P6/mmm hafnium diboride (10-11)/P4/mmm CoPt(001) interface
functional: ML-r2SCAN+rVV10
remark: this method failed a lab check
ideal work of separation: 4.40 J/m²

P213 cobalt monosilicide (100)/Fm-3m PaAs(100) interface
functional: ML-r2SCAN+rVV10
remark: this method failed a lab check
ideal work of separation: 2.70 J/m²

P6322 barium aluminate (0001)/R-3m ScAlCO(01-12) interface
functional: ML-r2SCAN+rVV10
remark: this method failed a lab check
ideal work of separation: 1.99 J/m²

P63/mmc Ta2AlC(0001) on Pmmn Cu3Al(100), fit 3
functional: ML-r2SCAN+rVV10
remark: this method failed a lab check
ideal work of separation: 4.45 J/m²